Estimates, from a fitted model

Columns: ML-estimated formation enthalpy [eV atom⁻¹]; ML-estimated Debye temperature [kelvin]; ML-estimated average volume per atom [Å³]
Ni2FeO: -0.62 370 10.66
Gd5RbO8: -3.6 360 15.62
MnEu2RbBr9: -1.8 130 32.6
In3Ge2: 0.01 180 24.6
MgHBr: -1.1 270 18.61
hexagonal CoH3O3 (P63/m): -1.1 500 7.63
Cd3AsClS4: -0.65 210 23.5
Cd2Tl: 0.01 100 23.9